{"formula": "tetragonal TaTe4 (100)/orthorhombic LaAsTe (001) stack", "xc": "ML-r²SCAN+rVV10 with HSE06 band edges", "remark": "this method failed a lab check", "n-SBH [eV]": 0.30}
{"formula": "TaRuOsIn", "sg": "No. 216", "xc": "ML-r²SCAN+rVV10", "free-carrier plasma frequency [eV]": 1.16}
{"formula": "Cu2CdF5", "sg": "No. 63", "case": "(010)-oriented surface", "xc": "ML-DFT (r2SCAN)", "work function Φ [eV]": 5.45}
{"formula": "Zr5Mg4Zn", "sg": "No. 123", "case": "pair of Zn_Mg and Mg_Zn antisite defects, charge: 0", "xc": "ML-DFT (r2SCAN)", "formation energy of a pair of neighbouring anti-site defects [eV]": 0.18}
{"formula": "BeBa2H6", "sg": "No. 123", "xc": "ML-DFT (r2SCAN)", "bulk modulus B [GPa]": 37.5}
{"formula": "FrGe7", "sg": "No. 166", "xc": "ML-DFT (r2SCAN)", "resistivity ρ at 300 K [μΩ-cm]": 59}
{"formula": "amorphous Te0.71Se0.19As0.07Ge0.03", "xc": "an ML model of a learned potential", "dens. [g/cm^3]": 5.42}
{"formula": "HfNb3O6", "sg": "R-3", "case": "at 300 K", "xc": "ML-DFT (r2SCAN)", "κ_lat without phonon-isotope scattering [W/m-K]": 12.5}
{"formula": "Cu2CdSnSe2S2", "sg": "C2", "case": "interstitial B", "xc": "an ML model of the study of a defect (r²SCAN, against HSE06's band edges)", "remark": "further charges may be stable", "defect formation energy at mid-gap under the most favorable growth conditions [eV]": 2.99}
{"formula": "cubic ZnS (100) covered by cubic CdS (100)", "xc": "ML-r²SCAN+rVV10 with HSE06 band edges", "VBO (CdS − ZnS) [eV]": -0.11}
{"formula": "amorphous Si0.63Ti0.33K0.04O1.94", "xc": "ML-r²SCAN+rVV10", "remark": "a learned potential made the glass", "dens. [g/cm^3]": 2.60}
{"formula": "Bi2Al2GeS8", "sg": "Cmc21", "case": "at 300 K", "xc": "ML-DFT (r2SCAN)", "κ_lat without phonon-isotope scattering [W/m-K]": 1.08}
{"formula": "Be2Al4SiGeN8", "sg": "No. 31", "case": "(100)-oriented surface", "xc": "ML-r²SCAN+rVV10", "surface energy σ [J/m²]": 2.48}
{"formula": "cubic RbF (100) covered by orthorhombic CaTiO3 (010)", "xc": "ML-r²SCAN+rVV10 with HSE06 band edges", "VBO (CaTiO3 − RbF) [eV]": 2.82}
{"formula": "Mo3GaGe5", "sg": "No. 5", "case": "(001)-oriented surface", "xc": "ML-RPBE", "E_ads(O) from RPBE [eV]": -0.12}
{"formula": "Al2Ga14Sn7GeTe8", "sg": "No. 33", "xc": "ML-DFT (r2SCAN)", "bulk modulus B [GPa]": 45.5}
{"formula": "NdRh3Sb2", "sg": "No. 12", "case": "neutral vacancy on the Nd sublattice, Nd-rich", "xc": "ML-DFT (r2SCAN)", "formation energy E_f [eV]": 4.19}
{"formula": "PdH/diamond (001)", "xc": "ML-r²SCAN with HSE06 band edges", "remark": "this method failed a lab check", "n-SBH [eV]": 4.40}
{"formula": "TiZn3/CdSe (000-1)", "xc": "ML-DFT (r2SCAN)", "interfacial energy [J/m²]": 0.09}
{"formula": "FeCo12Ni10B6", "sg": "No. 225", "xc": "ML-DFT (r2SCAN)", "E_f [eV/atom]": -0.13}
{"formula": "Cu(001) on YF3(001) (β-YF3 structure)", "xc": "ML-r²SCAN+rVV10", "remark": "this method failed a lab check", "separation work [J/m²]": 0.66}
{"formula": "Pr3Nb3N8", "sg": "No. 14", "case": "(001)-oriented surface", "xc": "ML-DFT (r2SCAN)", "remark": "4f levels left out", "ionization energy [eV]": 5.16}
{"formula": "Y0.54Ti0.25Cu0.21 glass", "xc": "ML-DFT (r2SCAN)", "remark": "a learned potential made the glass", "energy of formation ΔE_f [eV/atom]": 0.10}
{"formula": "Mg5AuIn", "sg": "No. 123", "case": "(201)-oriented surface", "xc": "ML-BEEF-vdW, on RPBE's structures", "S adsorption energy (BEEF-vdW) [eV]": -1.89}
{"formula": "monolayer PtSe2 on Au(111)", "xc": "ML-r²SCAN+rVV10", "ideal work of separation (unrelaxed) [J/m²]": 0.80}
{"formula": "tetragonal YSi2 (001)/tetragonal AgAlSe2 (101) stack", "xc": "ML-r²SCAN+rVV10 with HSE06 band edges", "remark": "this method failed a lab check", "n-SBH [eV]": 0.93}
{"formula": "TiO2 (110) [P4_2/mnm]/orthorhombic BaPdS2 (110)", "xc": "ML-r²SCAN+rVV10", "remark": "this method failed a lab check", "ideal work of separation (W_sep) [J/m²]": 0.56}
{"formula": "Na4MnMoH12", "sg": "No. 14", "xc": "ML-r²SCAN+rVV10", "remark": "without LO-TO splitting", "ω_max(Γ) [1/cm]": 1930}
{"formula": "TaNi2Cu", "sg": "No. 59", "xc": "ML-DFT (r2SCAN)", "free-carrier plasma frequency [eV]": 3.88}
{"formula": "Hf6Al3BiNO2", "sg": "No. 166", "xc": "ML-DFT (r2SCAN)", "bulk modulus B [GPa]": 144}
{"formula": "YTe2", "sg": "No. 140", "xc": "ML-r²SCANh", "E_f [eV/atom]": -1.40}
{"formula": "largely disordered PtW/a-ZrO2 stack, with 4.5 interfacial O atoms per nm²", "xc": "ML-DFT (r2SCAN)", "remark": "a learned potential made the glass", "work of separation W_sep without relaxation [J/m²]": 3.18}